Estimates from a network trained on simulations (not first-principles results):

With ML-HSE06, we obtain for a (100) slab of lanthanum chromite (LaCrO₃) (space group No. 62) (from the bulk band edges) an E_vac − E_CBM of 1.9 eV.
With ML-r²SCAN, we obtain for GeF₃ (0001) (space group No. 148) (from the bulk band edges) an E_vac − E_CBM of 3.6 eV.
With ML-r²SCAN, we obtain for BCoO₃ (121) (space group No. 62) (from the bulk band edges) an E_vac − E_CBM of 5.9 eV.
With ML-r²SCAN, we obtain for AcTaON₂ (110) (space group No. 69) (from the bulk band edges) an E_vac − E_CBM of 3.6 eV.
With ML-HSE06, we obtain for Ga₂SiS (110) (space group No. 122) (from the bulk band edges) an E_vac − E_CBM of 3.5 eV.
Calculations on the (110) surface of SbGaO4 (space group I41/amd) (from the bulk band edges) with ML-HSE06 yield an E_vac − E_CBM of 6.1 eV.
Calculations on RbInO₂ (110) (space group No. 122) (from the bulk band edges) with ML-HSE06 yield an E_vac − E_CBM of 2.5 eV.
With ML-HSE06, we obtain for KAlSi₃O₈ (111̄) (space group No. 2) (from the bulk band edges) an E_vac − E_CBM of 1.6 eV.
Calculations on the (010) surface of Cs2ReO3Cl3 (space group Pnma) (from the bulk band edges) with ML-HSE06 yield an E_vac − E_CBM of 3.7 eV.
With ML-r²SCAN, we obtain for Sr₂HfO₄ (100) (space group No. 138) (from the bulk band edges) an E_vac − E_CBM of 1.0 eV.
With ML-r²SCAN, we obtain for the (010) surface of K4U3TeO14 (space group C2/m) (from the bulk band edges) an E_vac − E_CBM of 2.8 eV.
Calculations on ordered In₀.₅Al₀.₅P (100) (space group No. 33) (from the bulk band edges) with ML-HSE06 yield an E_vac − E_CBM of 3.4 eV.
Calculations on the (11-22) surface of CaTiTeO6 (space group P312) (from the bulk band edges) with ML-HSE06 yield an E_vac − E_CBM of 4.3 eV.
Calculations on Cd₄Hg₇Te₇SeS₃ (110) (space group No. 15) (from the bulk band edges) with ML-r²SCAN+rVV10 yield an E_vac − E_CBM of 5.1 eV.
With ML-r²SCAN, we obtain for the (10-14) surface of TlBe2(BiO3)F2 (space group R32) (from the bulk band edges) an E_vac − E_CBM of 2.6 eV.
Calculations on SrPt₃O₆ (021) (space group No. 65) (from the bulk band edges) with ML-HSE06 yield an E_vac − E_CBM of 4.2 eV.